Surrogate-model predictions

We ran ML-r2SCAN+rVV10 on hexagonal WS2 (0001) on a mullite-type Bi2Al4O9 (010) substrate and found that its work of separation is 0.17 J/m².
We ran ML-r2SCAN+rVV10 on Fm-3m Au(110) on I41/amd YSi2(101) and found that its work of separation is 2.68 J/m².